- Co2As2O7 (space group P-1): ML-r2SCAN vibrational free energy (1000 K) -203 meV/atom